crystal & space group & case & functional & remark & result \\
\hline
MgAs$_{2}$O$_{6}$ & P4$_{2}$/m & - & ML-r²SCAN+U & - & rigidity modulus 69 GPa \\
V(110) on a SrSnO$_{3}$(001) substrate & - & - & ML-r²SCAN+rVV10 with HSE06 band edges & - & Schottky barrier height for electrons -0.2 eV \\
cubic hafnium molybdate & P2$_{1}$3 & Al substituting for Hf (Al$_{\mathrm{Hf}}$) & ML-HSE06 & further charges may be stable & trap level E$_{t}$ − E$_{v}$ (0/-) 1.4 eV \\
AlCoCuTi & F$\bar{4}$3m & neutral vacancy on the Cu sublattice (V$_{\mathrm{Cu}}$), at the Cu-rich extreme & ML-r2SCAN & - & formation energy E$_{f}$ 1.0 eV \\